# Values estimated by a neural network for materials that may not exist (not simulated directly)

With ML-r2SCANh, we obtain for monoclinic Ra$_{2}$Pa$_{3}$P$_{3}$Pb$_{3}$O$_{23}$ (space group Cc) a static dielectric constant of 16.5. Calculations on the (10-12) surface of MnO (space group P63/mmc) with ML-DFT (r2SCAN) yield a surface energy of 1.15 J/m². With ML-r2SCAN+rVV10, we obtain for tetragonal V$_{4}$RhS$_{8}$ (space group P4/mmm) a plasma frequency of 1.53 eV. With an ML model of a dielectric-dependent hybrid + spin-orbit coupling, we obtain for LaScO3/LaAl0.25Sc0.75O3 on CaZr0.75Hf0.25O3(001) (remark: this method failed a lab check) an electron barrier from the first layer into the second of 0.08 eV. With ML-r2SCAN+rVV10, we obtain for Zr in dilute solid solution in rhombohedral Bi (space group R-3m) a heat of solution from its element of 0.82 eV. With an ML model of a learned potential, we obtain for amorphous Al57Si37Ti6 oxide a density of 2.61 g/cm³. With ML-DFT (r2SCAN), we obtain for Ta$_{16}$Zr$_{12}$N$_{72}$ glass (remark: a learned potential made the glass) a density of 7.20 g/cm³. Calculations on amorphous Sn96Ag4 oxide with ML-r2SCAN+rVV10 (remark: a learned potential made the glass) yield a density of 6.60 g/cm³.